# ML estimates for materials that may not exist

When a Mo contact to AlGaN2 (000-1) is calculated with ML-r2SCAN with HSE06 band edges (remark: this method failed a lab check), the electron barrier height is 1.90 eV.
We ran ML-r2SCAN with HSE06 band edges on a ScRh3 contact to diamond (111) (remark: this method failed a lab check) and found that its electron barrier height is 4.14 eV.
When a RhPb contact to ZnO (0001) is calculated with ML-r2SCAN with HSE06 band edges (remark: this method failed a lab check), the electron barrier height is -0.52 eV.
We ran ML-r2SCAN with HSE06 band edges on a HfRh3 contact to Si (100) (remark: this method failed a lab check) and found that its electron barrier height is 0.56 eV.
We ran ML-r2SCAN with HSE06 band edges on a Rh2Sn contact to GaP (100) (remark: this method failed a lab check) and found that its electron barrier height is 1.32 eV.
When a Zr2Ni contact to InGaP2 (001) is calculated with ML-r2SCAN with HSE06 band edges (remark: this method failed a lab check), the electron barrier height is 0.71 eV.
We ran ML-r2SCAN with HSE06 band edges on a LuB2 contact to F-terminated diamond (111) (remark: this method failed a lab check) and found that its electron barrier height is 0.83 eV.
When a Cu contact to Ge (100) is calculated with ML-r2SCAN with HSE06 band edges (remark: this method failed a lab check), the electron barrier height is 0.55 eV.
When a CuS contact to AlGaN2 (0001) is calculated with ML-r2SCAN with HSE06 band edges (remark: this method failed a lab check), the electron barrier height is 1.47 eV.
When a PdCoO2 contact to diamond (100) is calculated with ML-r2SCAN with HSE06 band edges (remark: this method failed a lab check), the electron barrier height is 3.54 eV.
We ran ML-r2SCAN with HSE06 band edges on a Ta2B contact to AlGaAs2 (110) (remark: this method failed a lab check) and found that its electron barrier height is 0.68 eV.
When a Ta2Se contact to CdS (000-1) is calculated with ML-r2SCAN with HSE06 band edges (remark: this method failed a lab check), the electron barrier height is 0.31 eV.
We ran ML-r2SCAN with HSE06 band edges on NbS on 3C-SiC(001) (remark: this method failed a lab check) and found that its electron barrier height is 0.10 eV.
We ran ML-r2SCAN with HSE06 band edges on a CaAg contact to O-terminated diamond (100) (remark: this method failed a lab check) and found that its electron barrier height is 4.28 eV.
We ran ML-r2SCAN with HSE06 band edges on a PtGe contact to 6H-SiC (000-1) (remark: this method failed a lab check) and found that its electron barrier height is 0.98 eV.
When a Pt3Sn contact to AlGaAs2 (001) is calculated with ML-r2SCAN with HSE06 band edges (remark: this method failed a lab check), the electron barrier height is 0.93 eV.
We ran ML-r2SCAN with HSE06 band edges on a Ti2AlC contact to ZnO (000-1) (remark: this method failed a lab check) and found that its electron barrier height is -0.15 eV.
When a VSb2 contact to β-Ga2O3 (010) is calculated with ML-r2SCAN with HSE06 band edges (remark: this method failed a lab check), the electron barrier height is 0.46 eV.
We ran ML-r2SCAN with HSE06 band edges on a RuB2 contact to Si (100) (remark: this method failed a lab check) and found that its electron barrier height is 0.56 eV.
We ran ML-r2SCAN with HSE06 band edges on a HfNi2Ga contact to Si (110) (remark: this method failed a lab check) and found that its electron barrier height is 0.43 eV.
We ran ML-r2SCAN with HSE06 band edges on a PtGe contact to InGaP2 (001) (remark: this method failed a lab check) and found that its electron barrier height is 0.97 eV.
We ran ML-r2SCAN with HSE06 band edges on a Mg3La contact to Si (100), with Cl segregated at the interface (remark: this method failed a lab check) and found that its electron barrier height is 0.26 eV.
We ran ML-r2SCAN with HSE06 band edges on a Lu3Si5 contact to β-Ga2O3 (-201) (remark: this method failed a lab check) and found that its electron barrier height is -0.36 eV.
When a K contact to SiGe (100) is calculated with ML-r2SCAN with HSE06 band edges (remark: this method failed a lab check), the electron barrier height is 0.86 eV.
We ran ML-r2SCAN with HSE06 band edges on Y5Ge3 on diamond(111) (remark: this method failed a lab check) and found that its electron barrier height is 4.00 eV.
When a La contact to GaAs (110) is calculated with ML-r2SCAN with HSE06 band edges (remark: this method failed a lab check), the electron barrier height is 0.55 eV.
When a TaS2 contact to Si (110) is calculated with ML-r2SCAN with HSE06 band edges (remark: this method failed a lab check), the electron barrier height is 0.15 eV.
We ran ML-r2SCAN with HSE06 band edges on TiC on AlGaN2(000-1) (remark: this method failed a lab check) and found that its electron barrier height is 0.88 eV.
When an Y5Si3 contact to SiGe (100) is calculated with ML-r2SCAN with HSE06 band edges (remark: this method failed a lab check), the electron barrier height is 0.33 eV.
When a ScPt contact to 3C-SiC (110) is calculated with ML-r2SCAN with HSE06 band edges (remark: this method failed a lab check), the electron barrier height is 0.70 eV.
When an Y2In contact to AlGaN2 (10-10) is calculated with ML-r2SCAN with HSE06 band edges (remark: this method failed a lab check), the electron barrier height is 1.82 eV.
When a ScH2 contact to AlGaN2 (0001) is calculated with ML-r2SCAN with HSE06 band edges (remark: this method failed a lab check), the electron barrier height is 1.08 eV.